Calculated results with some random noise added

{"compound": "alpha-Al2O3", "space_group": "R-3c", "system": "C_O-Cu_i complex", "method": "approximate HSE06", "remark": "C_O–Cu_i(+4) may not be converged; a level of C_O–Cu_i may be missing", "binding energy (positive if they attract) (C_O(+2) + Cu_i(+2) → C_O–Cu_i(+4)) [eV]": -0.18}
{"compound": "diamond", "system": "Be on C's site next to Si on C's site", "method": "approximate HSE06", "complex binding energy with E_F at the valence band's top [eV]": 2.33}
{"compound": "4H-SiC", "system": "Ga_Si-Sc_Si complex", "method": "approximate HSE06", "binding energy of the pair in charge state -1 [eV]": 0.23}
{"compound": "wurtzite AlN", "system": "C substituting for N and the Y-on-Al substitution on neighbouring sites", "method": "approximate HSE06", "complex binding energy for total charge 0 [eV]": 0.65}
{"compound": "diamond-cubic Ge", "space_group": "Fd-3m", "system": "Sb on Ge's site next to interstitial F", "method": "approximate HSE06", "complex binding energy, Sb_Ge(+1) + F_i(-1) → Sb_Ge–F_i(0) [eV]": 0.64}
{"compound": "Hf0.5Zr0.5O2 in hafnia's polar orthorhombic form, with Hf and Zr in alternate (001) planes", "system": "N_O-Sc_Hf pair", "method": "approximate HSE06", "remark": "the host may rearrange around N_O–Sc_Hf(+4); the host may rearrange around N_O(+5); N_O(+5) may not be converged", "complex binding energy for total charge +4 [eV]": 1.41}
{"compound": "bixbyite Sc2O3", "system": "nearest-neighbour pair of Al substituting for Sc and the V_Sc defect", "method": "approximate HSE06", "equilibrium binding energy at mid-gap [eV]": 0.17}
{"compound": "wurtzite GaN", "system": "extra, interstitial Be atom beside P on the N site", "method": "approximate HSE06", "remark": "the host may rearrange around P_N–Be_i(0)", "fixed-charge binding energy for P_N(0) + Be_i(+2) + 2 e⁻ → P_N–Be_i(0) [eV]": 0.02}